Output of a DFT surrogate for possibly hypothetical materials:

Formula & Theory & Unrelaxed work of separation [J/m²] \\
\hline
monolayer Bi2Te3 on Pt3Sn(111) & ML-r2SCAN+rVV10 & 1.13 \\
ML InSe/TiN(110) & ML-r2SCAN+rVV10 & 2.42 \\
monolayer WSSe (S side down) on Pd(111) & ML-r2SCAN+rVV10 & 1.32 \\
ML ZrS₂/HfN(100) & ML-r2SCAN+rVV10 & 2.18 \\